Estimates from a network trained on simulations for materials that may not exist:

Q: What does ML-DFT-r2SCAN give for a neutral Ag vacancy defect in AgSrP₃O₉ (P2₁2₁2₁) (Ag-rich chemical potentials)?
A: The ΔEf is 1.10 eV.

Task: estimate the ML-DFT-r2SCAN result for a neutral N vacancy defect in La₃C₂N (P3̄m1) (N-rich chemical potentials).
Answer: ΔEf 2.42 eV

Task: estimate the ML-DFT-r2SCAN result for a neutral Mg vacancy defect in Ga₄Cu₂Mg₃ (C2/m) (Mg-rich chemical potentials).
Answer: ΔEf 0.90 eV

Task: estimate the ML-DFT-r2SCAN result for a neutral Ir vacancy defect in AlNbIr₂ (Fm3̄m) (Ir-rich chemical potentials).
Answer: ΔEf 0.01 eV

Q: What does ML-DFT-r2SCAN give for a neutral O vacancy defect in CaGeO₃ (C2/c) (O-rich chemical potentials)?
A: The ΔEf is 3.28 eV.

Q: What does ML-DFT-HSE06 give for a neutral O vacancy defect in AlScNa₂Si₄O₁₂ (C2) (O-rich chemical potentials)?
A: The ΔEf is 5.78 eV.

Q: What does ML-DFT-r2SCAN give for a neutral O vacancy defect in ReEuO₄ (Cmcm) (O-rich chemical potentials)?
A: The ΔEf is 4.12 eV.

Q: What does ML-DFT-r2SCAN give for a neutral O vacancy defect in Al₃EuSrO₇ (Cmm2) (O-rich chemical potentials)?
A: The ΔEf is 4.99 eV.

Q: What does ML-DFT-r2SCAN give for a neutral Be vacancy defect in Ga₂Be₂La (I4/mmm) (Be-rich chemical potentials)?
A: The ΔEf is 0.99 eV.

Q: What does ML-DFT-r2SCAN give for a neutral Mg vacancy defect in MgZnAl₆ (P1̄) (Mg-rich chemical potentials)?
A: The ΔEf is 0.73 eV.

Q: What does ML-DFT-r2SCAN give for a neutral Pt vacancy defect in Sn₂GaPtBa (P4/nmm) (Pt-rich chemical potentials)?
A: The ΔEf is 2.14 eV.

Task: estimate the ML-DFT-r2SCAN result for a neutral O vacancy defect in double perovskite MgCa₂TeO₆ (O-rich chemical potentials).
Answer: ΔEf 3.87 eV

Task: estimate the ML-r2SCAN+D4 result for a neutral Te vacancy defect in InTe (P6₃mc) (Te-rich chemical potentials).
Answer: ΔEf 2.25 eV

Q: What does ML-DFT-r2SCAN give for a neutral O vacancy defect in Sn₂AlCuO₆ (C2/m) (O-rich chemical potentials)?
A: The ΔEf is 3.93 eV.

Task: estimate the ML-DFT-r2SCAN result for a neutral Mg vacancy in Mg2ThO4 (P4/nmm) (Mg-rich).
Answer: ΔEf 7.89 eV

Task: estimate the ML-DFT-r2SCAN result for a neutral Te vacancy defect in CdHo₄Te₂ (Cmcm) (Te-rich chemical potentials).
Answer: ΔEf 4.28 eV